compound; symmetry; functional; highest LO phonon frequency at Γ [cm⁻¹]
SiNaO3; P21/c; ML-r²SCAN; 1215
RaLi2Sc2CdPF9; C2/c; ML-r²SCAN; 595
Rb3Li21Mg4O16; I-4; ML-r²SCAN; 728
Li3Nb3TeO12; P1; ML-r²SCAN; 939
Ta2VN5; Pbca; ML-r²SCAN; 947
KHg2AlTe4; P3121; ML-r²SCAN; 338
CdSnN2; I-42d; ML-r²SCAN; 664
Na9Li3Pt2O8; P1; ML-r²SCAN; 653